Compound  Symmetry  Theory  Spectral width of the indefinite-permittivity range [eV]
Y$_2$In$_3$Zn$_3$  Pmmm  ML-r2SCAN meta-GGA  0.000
Bi$_2$SrY$_9$  P4/mmm  ML-r2SCAN meta-GGA  0.000
YOs2Fe4  I4/mmm  ML-r2SCAN meta-GGA  0.000
Ca$_2$Ni$_4$AlSi$_3$  P$\bar{4}$m2  ML-r2SCAN meta-GGA  0.000